## monoclinic Al2 P4 Sr3 (space group C2/c), aluminum-on-phosphorus antisite
ML-r2SCAN with HSE06 band edges results
remark: further charges may be stable
ε(0/1-) − E_v: 1.08 eV

## half-Heusler ZrRhSb, tin-on-antimony substitution
ML-r2SCAN with HSE06 band edges results
remark: further charges may be stable
ε(0/1-) − E_v: 0.00 eV

## tetragonal Ag4 O4 Si1 (space group P42/n), hydrogen in an interstitial position
ML-r2SCAN with HSE06 band edges results
remark: further charges may be stable
ε(0/1-) − E_v: 1.80 eV

## monoclinic As2 Ba1 (space group Pc), carbon-on-arsenic substitution
ML-r2SCAN+rVV10 with HSE06 band edges results
remark: further charges may be stable
ε(0/1-) − E_v: 0.56 eV

## trigonal F3 Y1 (space group P-3c1), magnesium-on-yttrium substitution
ML-DFT-HSE06 results
remark: further charges may be stable
ε(0/1-) − E_v: 1.31 eV

## BiSnSbO6 (space group P-31c), Nb on Sn's site
ML-DFT-HSE06 results
remark: further charges may be stable
ε(0/1-) − E_v: 3.19 eV

## monoclinic As3 Cs2 In2 (space group C2/m), cesium vacancy
ML-DFT-HSE06 results
remark: further charges may be stable
ε(0/1-) − E_v: 0.07 eV

## K4Sr2TiP4 (space group Cc), La on Ti's site
ML-r2SCAN with HSE06 band edges results
remark: further charges may be stable
ε(0/1-) − E_v: 0.70 eV

## triclinic In2 S2 Se2 Zn1 (space group P1), nitrogen-on-sulfur substitution
ML-DFT-HSE06 results
remark: further charges may be stable
ε(0/1-) − E_v: 1.14 eV

## tetragonal La1 P1 S4 (space group I41/acd), calcium-on-lanthanum substitution
ML-DFT-HSE06 results
remark: further charges may be stable
ε(0/1-) − E_v: 0.53 eV

## hexagonal Cd1 S1 (space group P63mc), ytterbium-on-cadmium substitution
ML-DFT-HSE06 results
remark: further charges may be stable
ε(0/1-) − E_v: 2.72 eV

## orthorhombic Ba1 F4 Zn1 (space group Cmc21), oxygen-on-fluorine substitution
ML-DFT-HSE06 results
remark: further charges may be stable
ε(0/1-) − E_v: 2.75 eV